Surrogate-model predictions for known or invented materials.

We ran ML-r²SCAN+rVV10 with HSE06 band edges on Mo(110)/1L TiS3 (remark: this method failed a lab check) and found that its n-type SBH is -0.07 eV. We ran ML-r²SCAN+rVV10 with HSE06 band edges on NbN(100)/1L antimonene (remark: this method failed a lab check) and found that its n-type SBH is 0.53 eV. We ran ML-r²SCAN+rVV10 with HSE06 band edges on NiSi2(110)/1L PdS2 (remark: this method failed a lab check) and found that its n-type SBH is 0.68 eV. We ran ML-r²SCAN+rVV10 with HSE06 band edges on Cu(110)/1L GaS (remark: this method failed a lab check) and found that its n-type SBH is 0.51 eV. When Ti(0001)/1L ZrSe2 is calculated with ML-r²SCAN+rVV10 with HSE06 band edges (remark: this method failed a lab check), the n-type SBH is 0.43 eV. We ran ML-r²SCAN+rVV10 with HSE06 band edges on PtTe2/1L phosphorene (remark: this method failed a lab check) and found that its n-type SBH is 0.53 eV. We ran ML-r²SCAN+rVV10 with HSE06 band edges on Ni(100)/1L GeS (remark: this method failed a lab check) and found that its n-type SBH is 0.88 eV. We ran ML-r²SCAN+rVV10 with HSE06 band edges on ZrSiTe/1L Sb2Te3 (remark: this method failed a lab check) and found that its n-type SBH is 0.39 eV. When ZrN(100)/1L PbI2 is calculated with ML-r²SCAN+rVV10 with HSE06 band edges (remark: this method failed a lab check), the n-type SBH is 0.45 eV. We ran ML-r²SCAN+rVV10 with HSE06 band edges on Mo(100)/1L antimonene (remark: this method failed a lab check) and found that its n-type SBH is 1.09 eV. We ran ML-r²SCAN+rVV10 with HSE06 band edges on monolayer phosphorene on Ru(0001) (remark: this method failed a lab check) and found that its n-type SBH is 0.51 eV. We ran ML-r²SCAN+rVV10 with HSE06 band edges on V(110)/1L TiS3 (remark: this method failed a lab check) and found that its n-type SBH is -0.05 eV. When Nb(100)/1L PtTe2 is calculated with ML-r²SCAN+rVV10 with HSE06 band edges (remark: this method failed a lab check), the n-type SBH is 1.26 eV. When As(01-12)/1L ZrS3 is calculated with ML-r²SCAN+rVV10 with HSE06 band edges (remark: this method failed a lab check), the n-type SBH is 0.16 eV. When TiC(100)/1L GeSe is calculated with ML-r²SCAN+rVV10 with HSE06 band edges (remark: this method failed a lab check), the n-type SBH is 1.25 eV. When CuZn(110)/1L SnS2 is calculated with ML-r²SCAN+rVV10 with HSE06 band edges (remark: this method failed a lab check), the n-type SBH is 0.66 eV.